Surrogate-model predictions

The F-P pair (F_O–P_O) in θ-Al2O3 was studied in ML-HSE (remark: shallow levels aren't counted), where its transition level above valence band (+2/+1) equals 1.96 eV.
Sn on Ga's site next to interstitial Na in wurtzite GaN (space group P63mc) was studied in ML-estimated HSE (remark: shallow levels aren't counted), where its transition level above valence band (+2/0) equals 3.08 eV.
Within ML-HSE, the Be-S pair (Be_Hf–S_O) in monoclinic HfO2 (space group No. 14) (remark: shallow levels aren't counted) is found to have a transition level above valence band (0/-2) of 2.8 eV.
Within estimated HSE, the Ga-Ta pair (Ga_N–Ta_B) in h-BN (remark: shallow levels aren't counted) is found to have a transition level above valence band (-1/-2) of 5.27 eV.
Within ML-estimated HSE, the In-P pair (In_Si–P_C) in 4H-SiC (space group No. 186) (remark: shallow levels aren't counted) is found to have a transition level above valence band (+1/0) of 0.06 eV.
Co on Si's site next to interstitial C in diamond cubic Si (space group Fd-3m) was studied in ML-estimated HSE (remark: shallow levels aren't counted), where its transition level above valence band (+1/0) equals 0.3 eV.